Nb4VZnAg3Au (P4mm)
functional: ML-r2SCAN meta-GGA
stiffness coefficient c12: 113 GPa